At the ML-PBEsol + spin-orbit coupling level, rhombohedral ZnPtSr₂ (R3m, No. 160) shows a phonon-limited resistivity at 300 K of 19.4 μΩ cm.
At the ML-PBEsol + spin-orbit coupling level, hexagonal InNiMg₂ (P6₃/mmc, No. 194) shows a phonon-limited resistivity at 300 K of 13.0 μΩ cm.
At the ML-r2SCAN meta-GGA level, tetragonal TaTi₆Sb₄ (I4/mmm, No. 139) shows a phonon-limited resistivity at 300 K of 87 μΩ cm.
According to ML-r2SCAN meta-GGA, Y2Mn3In2N5 (Cmmm) has a phonon-limited resistivity at 300 K of 82 μΩ cm.
According to ML-r2SCAN meta-GGA, LaB2 (P6/mmm) has a phonon-limited resistivity at 300 K of 35.7 μΩ cm.
According to ML-GGA-PBEsol, tetragonal Rh₆CrTi (P4/mmm, No. 123) has a phonon-limited resistivity at 300 K of 17.9 μΩ cm.
At the ML-r2SCAN meta-GGA level, cubic IrCu₂La₂ (Fm3̄m, No. 225) shows a phonon-limited resistivity at 300 K of 54 μΩ cm.
According to ML-GGA-PBEsol, CoCu7 (Fm-3m) has a phonon-limited resistivity at 300 K of 4.47 μΩ cm.
At the ML-GGA-PBEsol level, orthorhombic AlMnIr₂ (Immm, No. 71) shows a phonon-limited resistivity at 300 K of 26.4 μΩ cm.
According to ML-PBEsol + spin-orbit coupling, monoclinic Bi₂Au₂Ca (P2₁/m, No. 11) has a phonon-limited resistivity at 300 K of 58 μΩ cm.
According to ML-PBEsol + spin-orbit coupling, hexagonal RuY₂Ge₃ (P6/mmm, No. 191) has a phonon-limited resistivity at 300 K of 58 μΩ cm.
At the ML-r2SCAN meta-GGA level, monoclinic Ga₃NiCo (P2/m, No. 10) shows a phonon-limited resistivity at 300 K of 18.1 μΩ cm.
At the ML-r2SCAN meta-GGA level, cubic ZnNb (Pm3̄m, No. 221) shows a phonon-limited resistivity at 300 K of 19.0 μΩ cm.
At the ML-r2SCAN meta-GGA level, hexagonal Hf₂CN (P6₃/mmc, No. 194) shows a phonon-limited resistivity at 300 K of 16.3 μΩ cm.
At the ML-GGA-PBEsol level, orthorhombic Sc₇Sr₂S₆O₄ (Cmmm, No. 65) shows a phonon-limited resistivity at 300 K of 53 μΩ cm.
According to ML-GGA-PBEsol, monoclinic Pt₃Ni (C2/m, No. 12) has a phonon-limited resistivity at 300 K of 9.3 μΩ cm.
At the ML-r2SCAN meta-GGA level, Ti6Zn3In4Pt9 (R-3m) shows a phonon-limited resistivity at 300 K of 94 μΩ cm.
According to ML-r2SCAN meta-GGA, BaNiPd2Ge (I4mm) has a phonon-limited resistivity at 300 K of 28.6 μΩ cm.
At the ML-r2SCAN meta-GGA level, monoclinic PdNi₇Co₂₄Sc₄Y₂₈ (Cc, No. 9) shows a phonon-limited resistivity at 300 K of 117 μΩ cm.
At the ML-r2SCAN meta-GGA level, tetragonal Al₂ZnCuPr (I4mm, No. 107) shows a phonon-limited resistivity at 300 K of 12.1 μΩ cm.
According to ML-r2SCAN meta-GGA, hexagonal Ru₃ScB₂ (P6/mmm, No. 191) has a phonon-limited resistivity at 300 K of 39.5 μΩ cm.
According to ML-r2SCAN meta-GGA, orthorhombic AlTm (Pbcm, No. 57) has a phonon-limited resistivity at 300 K of 72 μΩ cm.
At the ML-r2SCAN meta-GGA level, Sn2IrO3 (Immm) shows a phonon-limited resistivity at 300 K of 20.3 μΩ cm.
According to ML-r2SCAN meta-GGA, orthorhombic Al₃Pd₅ (Pbam, No. 55) has a phonon-limited resistivity at 300 K of 22.1 μΩ cm.